Values estimated by a neural network for real and hypothetical materials (not simulated directly).

Ca1 Mg4 O19 Si1 Sn6 (space group P$\bar{3}$m1), (10$\bar{1}$2) surface plane; ML-r2SCAN; surface energy 1.25 J m-2
PbCuScSe3 (space group Cmcm), (010) surface; ML-r2SCAN; ionization potential 3.96 eV
ordered GaP$_{0.75}$As$_{0.25}$ (space group P$\bar{4}$3m), Ga diffusing interstitially, ion charge: 3, path: the easiest; ML-r²SCAN+rVV10 on a learned potential's paths; migration barrier E$_m$ 0.84 eV
a-Fe$_{0.69}$Zr$_{0.19}$Ta$_{0.12}$; ML-r2SCAN (remark: a learned potential made the glass; the modulus is about 15% above a fully relaxed glass's); tensile modulus 120 GPa
Si19 Y30 (space group P$\bar{3}$1m); ML-r2SCAN; E$_{form}$ -0.77 eV atom⁻¹
interface of GaAs with In$_{0.4375}$Al$_{0.1875}$Ga$_{0.375}$P on a (001) AlAs$_{0.0625}$P$_{0.9375}$ substrate; ML-HSE06 + spin-orbit coupling (remark: this method failed a lab check); E$_c$(In$_{0.4375}$Al$_{0.1875}$Ga$_{0.375}$P) - E$_c$(GaAs) -0.05 eV
AlTiSe3 (space group P212121), P on Se's site; ML-r²SCAN+rVV10 with HSE06 band edges (remark: further charges may be stable); E(1+/0) - E$_{VBM}$ 0.37 eV
Ga(010) deposited on V-terminated V$_3$Si(111) (A15 structure); ML-r²SCAN+rVV10 (remark: this method failed a lab check); interface separation energy 3.10 J m-2